Values estimated by a neural network for materials that may not exist (not calculations).

When the (100) surface of Y₂V₄₂In₈Ga₇Fe [P4/mmm, No. 123] is calculated with an ML model of the study of adsorption in HSE06+D4 (starting from r2SCAN's structures), the HSE06-D4 adsorption energy of H₂O is -1.08 eV.